Rough figures, taken from calculations and perturbed at random

α-quartz SiO2, nearest-neighbour pair of the C-on-Si substitution and the O interstitial by approximate HSE06 => binding energy (positive if they attract) (between neutral defects) 1.28 eV